Approximate values: calculated results with some random noise added.

In the approximate r2SCAN description of calcium replacing aluminum next to fluorine replacing oxygen (Ca_Al–F_O) in sapphire (Al2O3), the ΔE relative to the closest pair (lowest found, q = 0, d = 3.22 Å) is about 0.46 eV.
Note that the approximate r2SCAN unrelaxed interfacial separation energy per unit area for largely disordered Cu3Sr on amorphous HfSiO4 with 7 O/nm² between them (remark: a learned potential made the glass) is 1.94 J m-2.
For the Br interstitial at the interface between the Si layer and the underlying Si0.75Ge0.25(001) (at a coverage of 1.66 × 10¹⁴ atoms cm⁻²) (remark: the alloy is an ordered stand-in), we find the approximate HSE06 partitioning energy (bulk Si minus bulk Si0.75Ge0.25) to be 0.15 eV.
Next is a zinc-on-gallium antisite defect next to a zinc-on-gallium antisite defect (Zn_Ga–Zn_Ga) in InGaZnO4 (P2/m, No. 10, alloy in an ordered configuration), where approximate r2SCAN puts the E(-2/-1) - E_VBM at 0.73 eV.
Density functional theory with approximate HSE06 puts the migration barrier in the (1 0 0) plane for S migration by the interstitial mechanism in HfO2 (P21/c, monoclinic, charge -2) (remark: r2SCAN's barrier changed by +0.62 eV from the smaller supercell to the larger, so it may not be converged in the cell's size; The r2SCAN search in 240 sites also met a path whose top is at only about 1.2 eV) at 1.77 eV.
If approximate PBE0 is used for C on O's site next to C on O's site in α-Al2O3 (R-3c) (remark: C_O–C_O(-4) may not be converged; a level of C_O–C_O may be missing), the resulting Eb for C_O (q = -2) + C_O (q = -2) → (C_O–C_O) (q = -4) (positive if bound) is about -0.13 eV.
For a Σ11(332) grain boundary in Mo with O in hole 2 and O in hole 3 and O for its roomy atom, the segregation energy per point defect expected from approximate r²SCAN (Ansatz, relaxing) is about -1.99 eV.
The approximate HSE06 prediction for the Eb for neutral defects (positive if bound) of chlorine replacing selenium next to phosphorus replacing selenium (Cl_Se–P_Se) in 2H-WSe2 is about 1.54 eV.
Modelling the Li interstitial at the interface between the Si layer and the underlying Si0.75Ge0.25(001) (at a coverage of 1.66 × 10¹⁴ atoms cm⁻²) (remark: the alloy is an ordered stand-in) with approximate r2SCAN, one finds that the segregation energy E_seg from the Si0.75Ge0.25 interior is 0.01 eV.
System: hexagonal MoS2(0001) grown on hexagonal MoTe2(0001); functional: approximate r²SCAN+rVV10; ideal work of separation (W_sep): 0.67 J m-2.
In the approximate r2SCAN description of a gallium–oxygen divacancy (V_Ga–V_O) in InGaZnO4 (P2/m, No. 10, alloy in an ordered configuration) (remark: the host may rearrange around v_Ga–v_O(+2); a lower state of v_Ga–v_O(+2) may be missing), the E(0/+2) - E_VBM is about -0.7 eV.
What does approximate r2SCAN give for the segregation energy per point defect of the C-doped Ru (31-40) GB (model 2, interstitial site 1)? -0.78 eV.
The short answer is that the approximate HSE06 metastable E_CBM - E(-2/-1) for gallium replacing zirconium next to nitrogen replacing oxygen (Ga_Zr–N_O) in monoclinic ZrO2 is 3.21 eV.
